Estimated by a model fitted to DFT

surrogate r²SCAN+rVV10 run on film of orthorhombic PtSi(100) on cubic SrHg(110) finished: work of separation W_sep = 2.2 J/m^2
surrogate r²SCAN+rVV10 run on P63/mmc NiSb(10-10) on I4/mcm Zr2Ni(101) finished: work of separation W_sep = 2.6 J/m^2
surrogate r²SCAN+rVV10 run on film of bcc V(100) on tetragonal WB(001) finished: work of separation W_sep = 5 J/m^2
surrogate r²SCAN+rVV10 run on film of β-Mo2N(001) on body-centered tetragonal In(110) finished: work of separation W_sep = 2 J/m^2
surrogate r²SCAN+rVV10 run on Cmc21 Si2N2O(010) on P-3m1 Ho2O2Se(0001) finished: work of separation W_sep = 2.2 J/m^2
surrogate r²SCAN+rVV10 run on I41/amd YPO4(110) on P63/mmc MgMoN2(0001) finished: work of separation W_sep = 1 J/m^2
surrogate r²SCAN+rVV10 run on Ca(001)/RuO2(101) interface (remark: this method has passed no lab check, and failed one on pairs that react) finished: work of separation W_sep = 3.8 J/m^2
surrogate r²SCAN+rVV10 run on Pbcn MgTe2O5(001) on Fd-3m C(110) finished: work of separation W_sep = 0.6 J/m^2